Estimates for ideal, clean interfaces

formula; method; remark; ideal work of separation [J m⁻²]
R3̄m Sb(0001)/I4/mmm NbPd₃(101) junction; ML-estimated r²SCAN+rVV10; -; 2.95
P4₂/mnm IrO₂(101)/P6₃/mmc C(0001) junction; ML-estimated r²SCAN+rVV10; -; 0.4
P2₁/c LaVO₄(010)/Pm3̄m Ca₃SnO(110) junction; ML-estimated r²SCAN+rVV10; -; 1.08
Pm3̄m TiTc(111)/P6/mmm SrAg₅(101̄0) junction; ML-estimated r²SCAN+rVV10; -; 2.57
Fm3̄m MgO(100)/I4/mmm Rb₂HgO₂(101) junction; ML-estimated r²SCAN+rVV10; -; 0.48
R3̄m PdCoO₂(0001)/P2₁3 PdGa(100) junction; ML-estimated r²SCAN+rVV10; -; 3.99
I4₁md TaP(101)/P4/mmm Ba₂Nb₅O₉(001) junction; ML-estimated r²SCAN+rVV10; -; 1.79
Rh(111) coating on Al-ended Ti₃AlC₂(0001); ML-estimated r²SCAN+rVV10; this method has passed no lab check, and failed one on pairs that react; 4.95
Fm3̄m Al(110)/I4/mmm Nd₂O₂Te(103) junction; ML-estimated r²SCAN+rVV10; this method failed a lab check: work of separation; 0.99
Pm-3m HfRu(110) on Fm-3m Pd(100); ML-estimated r²SCAN+rVV10; -; 5.16
P6₃/mmc Zr(0001)/P4/mcc TaTe₄(110) junction; ML-estimated r²SCAN+rVV10; -; 2.4
Fd-3m SrPd2(100) on I4/mmm SrO2(001); ML-estimated r²SCAN+rVV10; this method failed a lab check: work of separation; 1.41
Cmcm Pd3Te2(010) on P-3m1 BaMg2As2(0001); ML-estimated r²SCAN+rVV10; this method failed a lab check: work of separation; 1.36
P6₃/mmc Be(101̄1)/P6₃/mmc Ti(0001) junction; ML-estimated r²SCAN+rVV10; -; 4.06
I4/mcm Ta₂Ni(101)/R3̄m RbTbS₂(101̄4) junction; ML-estimated r²SCAN+rVV10; this method failed a lab check: work of separation; 1.81
P4/mmm TaRu(101)/P4/nmm NaMgAs(001) junction; ML-estimated r²SCAN+rVV10; this method failed a lab check: work of separation; 0.88